Br6Sc4Se (Pbam, orthorhombic) by ML-r²SCAN+rVV10 => formation enthalpy -1.8 eV/atom
platinum tin sulfide Pt2SnS6 (C2/m, monoclinic), Sm substitutional on Pt, under the most favorable growth conditions for the defect by ML-r²SCAN+rVV10 with HSE06 band edges (remark: further charges may be stable) => energy of defect formation with the Fermi level at the gap centre 1.9 eV
As2Br2Zn (R-3m, rhombohedral) by ML-HSE06+D3 => formation enthalpy -0.5 eV/atom
CaSnF6(01-12)/yttrium pyrogermanate (001), fit 2 by ML-r²SCAN+rVV10 with HSE06 band edges => VBM of CaSnF6 relative to Y2Ge2O7 -2.7 eV
B6Ba6O18SrZr (R-3, rhombohedral), La substitutional on Sr by ML-r²SCAN with HSE06 band edges (remark: further charges may be stable) => (0/+) donor level above the valence band 4.7 eV
Ca3Cu4Ga4 (Immm), (010) surface by ML-DFT-r2SCAN => WF 3.6 eV
film of crystalline MoZr on amorphous hafnium oxide, interfacial oxygen 7 nm⁻² by ML-DFT-r2SCAN (remark: a learned potential made the glass; this method failed a lab check) => effective work function (EWF) 3.6 eV
palladium germanide Pd3Ge (P6_3/mmc, hexagonal), (10-10) surface plane by an ML model of the study of adsorption in HSE06 (starting from r²SCAN's structures) => energy of adsorption of H2O from the Heyd–Scuseria–Ernzerhof (HSE06) functional -0.3 eV
magnesium orthosilicate (100)–niobium(110) interface by ML-r²SCAN+rVV10 with HSE06 band edges => Schottky barrier height for electrons 2.4 eV
Sn (I4_1/amd, tetragonal), P at infinite dilution by ML-DFT-r2SCAN => solution energy relative to the elemental solute 0.6 eV
film of RhSc on amorphous alumina by ML-DFT-r2SCAN (remark: a learned potential made the glass; this method failed a lab check) => effective work function (EWF) 3.7 eV
intermetallic RhIr2Sn7 (I4/mmm, tetragonal), (110) surface plane by ML-DFT-r2SCAN => WF 4.4 eV
GaGeLu3S10 (Cmc2_1, orthorhombic) by ML-DFT-r2SCAN => ε(0) 10
lanthanum dihydride (111)/sodium bromide (100) Schottky contact by ML-r²SCAN+rVV10 with HSE06 band edges (remark: this method failed a lab check) => Schottky barrier height for electrons 0.6 eV
amorphous Ba0.9Lu0.1O1.05 on top of gallium nitride by ML-r²SCAN with hybrid band edges (remark: a learned potential made the glass; this method failed a lab check) => CBM of Ba0.9Lu0.1O1.05 relative to GaN 0.8 eV
K3O3Rb9Ru4Se9 (P-4m2, tetragonal) by ML-r²SCANh => formation enthalpy -1.1 eV/atom
calcium telluride CaTe3 (P-42_1m, tetragonal), (110) surface plane, from the bulk band edges by ML-DFT-HSE06 => E_vac − E_VBM 4.7 eV
RbAsBrF3 (P-1), at 300 K by ML-DFT-r2SCAN => monoisotopic lattice thermal conductivity 0.6 W/m·K
diamond(110) covered by ErZn12 by ML-r²SCAN with HSE06 band edges (remark: this method failed a lab check; 4f levels left out) => Schottky barrier height for electrons 4.2 eV
C30H34N8O8 (P-1, triclinic) by ML-r²SCAN+rVV10 => average electron effective mass 10 m₀
magnesium chromium oxide MgCrO4 (Cmcm, orthorhombic), O interstitial by ML-r²SCAN with HSE06 band edges (remark: further charges may be stable) => (0/+) donor level above the valence band 1.4 eV
C18Ge12Ti5 (P-3m1, trigonal), (0001) surface plane by ML-DFT-r2SCAN => surface energy γ 0.7 J/m^2
amorphous As32Ge27Te26S15 by ML-r²SCAN with HSE06's shift (remark: a learned potential made the glass; this method failed a lab check) => predicted optical band gap E_g from the Tauc plot 0.7 eV
Hg0.625Cd0.375S0.3125Se0.6875/In0.5Al0.5As0.0625Sb0.9375 on ZnTe(001) by ML-HSE06+SOC (remark: this method failed a lab check) => CBM of In0.5Al0.5As0.0625Sb0.9375 relative to Hg0.625Cd0.375S0.3125Se0.6875 1.5 eV